Rough figures, taken from calculations and perturbed at random.

System: a Σ13(510) grain boundary in Mo with its roomy atom taken out and its tight atom taken out; functional: approximate r²SCAN (Ansatz, on a learned potential's structure, coarse mesh); segregation energy per defect: about -2.98 eV.
Checked the approximate r²SCAN dopant energy in bulk Ge relative to bulk Si0.25Ge0.75 for substitutional Tl on Ge or Si sites at the Ge/Si0.25Ge0.75(001) interface (areal density 1.59 × 10¹⁴ cm⁻²) (remark: the alloy is an ordered stand-in) and got about -0.20 eV.
In the approximate r²SCAN+rVV10 with HSE06 band edges description of Pmn21 Ag3PS4(100) on F-43m BP(110), the valence band lineup (Ag3PS4 measured from BP) is -0.9 eV.
Approximate HSE06 trap level Et − Ev (-/2-) for the (Al_Si + Ti_Hf) complex in zircon-type HfSiO4: about 4.2 eV.
The approximate HSE06 number for the trap depth Ec − Et (+/0) of the (C_Si + S_C) complex in 4H-SiC (remark: C_Si–S_C can rearrange into a lower defect) is about 0.4 eV.
